Compound & Symmetry & Method & Result \\
\hline
CrPdHfO6 & P1 & ML-r²SCAN+U & largest atomic moment 1.8 μB \\
orthorhombic ZnSc$_{4}$Se$_{3}$ & Cmmm & ML-r2SCAN meta-GGA & interband ε2 (5 eV) 7.0 \\
trigonal Cu$_{15}$Ti$_{16}$FeAl$_{16}$ & P-3m1 & ML-r2SCAN meta-GGA & size of the spin polarisation at Fermi level 2 % \\
orthorhombic La$_{7}$SbS$_{5}$ & Cmcm & ML-r2SCAN meta-GGA & elastic constant (C12) 51 GPa \\